Crystal; Symmetry; Method; Interband ε2 (0.5 eV)
CaNiRh2B; P4/mmm, No. 123; ML-r²SCAN; 17.4